These calculated values have been blurred a little, so none is exact

## GeO2 (P3121), Ga migration by the interstitial mechanism, α-quartz, charge +1
approximate HSE06 results
remark: The lowest form's or the saddle's largest moves, in the smaller cell and then in HSE06, add up to over 0.8 Å, so HSE06's value is less sure
diffusion barrier (along [0 0 1]): 0.76 eV